Formula & Symmetry & Theory & Remark & Result \\
\hline
La$_2$Y$_3$Pd$_2$(201) surface & C2/m, monoclinic & ML-r2SCAN & - & surface energy 0.94 J/m2 \\
Ho$_4$Lu$_2$O$_9$ & P6$_3$/m, hexagonal & ML-r2SCAN & - & static dielectric constant 13.3 \\
TlLuGeS$_3$ & P2$_1$/m, monoclinic & ML-DD-r2SCANH with spin-orbit coupling & - & estimated band gap 1.61 eV \\
Y$_4$Mn$_2$AuIn & R$\bar{3}$m, rhombohedral & ML-r2SCAN & - & estimated band gap 0.00 eV \\
GaIn$_4$N$_5$(11$\bar{2}$0) surface & R3m, rhombohedral & ML-r2SCAN & - & ionization potential 5.30 eV \\
crystalline BaZr on top of ZrO$_2$, with 2 interfacial O atoms per nm² & - & ML-r2SCAN & a learned potential made the glass; this method failed a lab check & effective work function 3.44 eV \\
amorphous SiO$_2$–HfO$_2$ dielectric stack incorporating a layer of Eu–Mg–O with cation fractions of 50% Eu and 50% Mg & - & ML-r2SCAN & a learned potential made the glass; this method failed a lab check; the HfO2 is largely crystalline & threshold shift -0.396 V \\
Ge3H5KO4 & P21/c & ML-r2SCAN+rVV10 & - & hole mass 6.1 m_e \\
Sc$_{11}$GaAl$_{12}$As$_{24}$(021) surface & Pm, monoclinic & ML-r2SCAN & - & surface energy 0.81 J/m2 \\
lanthanum arsenide(20$\bar{2}$3) surface & P6$_3$/mmc, hexagonal & ML-r2SCAN & - & adsorption energy of O by r2SCAN -1.29 eV \\
amorphous Si73Mg27 oxide & - & ML-r2SCAN & a learned potential made the glass & formation energy -2.91 eV/atom \\
Y$_3$Ag$_2$Al$_3$ & Cmcm, orthorhombic & ML-HSE06 & - & estimated band gap 0.00 eV \\